Estimated by a model fitted to DFT

ScAl3 (111) on Zr3GeO8 (101) was studied in ML-predicted r²SCAN+rVV10 (remark: this method failed a lab check: work of separation), where its interfacial work of separation equals 1.85 J/m2. Pt3Sn(111) on KTaO3(110) (cubic perovskite structure) was studied in ML-predicted r²SCAN+rVV10 (remark: this method failed a lab check: a work of adhesion's change between two substrates), where its interfacial work of separation equals 0.72 J/m2. YPd3 (100) on GaAs (100) was studied in ML-predicted r²SCAN+rVV10 (remark: this method failed a lab check: work of separation), where its interfacial work of separation equals 2.89 J/m2. Within ML-predicted r²SCAN+rVV10, P63/mcm Sc5Si3(0001) on Cmcm Zr3AlN(001) is found to have an interfacial work of separation of 2.68 J/m2. Cd (10-10) on TaO2 (110) was studied in ML-predicted r²SCAN+rVV10, where its interfacial work of separation equals 0.96 J/m2. Within ML-predicted r²SCAN+rVV10, Fm-3m Ir(100) on R-3c NdAlO3(01-12) (remark: this method failed a lab check: work of separation) is found to have an interfacial work of separation of 1.77 J/m2. Within ML-predicted r²SCAN+rVV10, Ir (110) on YbIn (111) is found to have an interfacial work of separation of 3.78 J/m2. ZnO (11-20) on Sm2O2S (01-11) was studied in ML-predicted r²SCAN+rVV10, where its interfacial work of separation equals 1.28 J/m2. Bi2In4S9 (001) on La2Zr2O7 (110) was studied in ML-predicted r²SCAN+rVV10, where its interfacial work of separation equals 0.74 J/m2. LaCu2 (10-11) on triclinic HfZrO4 (101) [baddeleyite (-101)] was studied in ML-predicted r²SCAN+rVV10 (remark: this method failed a lab check: work of separation), where its interfacial work of separation equals 1.74 J/m2. Within ML-predicted r²SCAN+rVV10, Al (100) on CdTe (100) (remark: this method failed a lab check: work of separation) is found to have an interfacial work of separation of 0.9 J/m2. Within ML-predicted r²SCAN+rVV10, HoRh (111) on Fe4N (111) is found to have an interfacial work of separation of 3.6 J/m2. Within ML-predicted r²SCAN+rVV10, In (110) on CaAg (111) is found to have an interfacial work of separation of 1.49 J/m2. Within ML-predicted r²SCAN+rVV10, TaB (111) on SrSe (100) (remark: this method failed a lab check: work of separation) is found to have an interfacial work of separation of 1.13 J/m2. Cu (111) on LaRh (010) was studied in ML-predicted r²SCAN+rVV10, where its interfacial work of separation equals 2.26 J/m2. Within ML-predicted r²SCAN+rVV10, Ga (111) on IrSi (101) is found to have an interfacial work of separation of 2.41 J/m2. Within ML-predicted r²SCAN+rVV10, CuBS2 (110) on CdSiAs2 (110) is found to have an interfacial work of separation of 0.34 J/m2. the Pd (001)/NbN (110) interface was studied in ML-predicted r²SCAN+rVV10 (remark: this method has passed no lab check, and failed one on pairs that react), where its interfacial work of separation equals 3.59 J/m2. Within ML-predicted r²SCAN+rVV10, Fm-3m Al(110) on Pm-3m TmTl(110) is found to have an interfacial work of separation of 1.84 J/m2. Within ML-predicted r²SCAN+rVV10, PdSe2 (001) on KTaO3 (110) is found to have an interfacial work of separation of 0.37 J/m2. Within ML-predicted r²SCAN+rVV10, NdSb (100) on LaNi2 (111) is found to have an interfacial work of separation of 1.5 J/m2. Ba2MgWO6 (110) on InP (110) was studied in ML-predicted r²SCAN+rVV10, where its interfacial work of separation equals 0.72 J/m2. ScS (100) on KYS2 (10-14) was studied in ML-predicted r²SCAN+rVV10 (remark: this method failed a lab check: work of separation), where its interfacial work of separation equals 0.47 J/m2. PtSn (10-11) on FePd (101) was studied in ML-predicted r²SCAN+rVV10, where its interfacial work of separation equals 2.68 J/m2.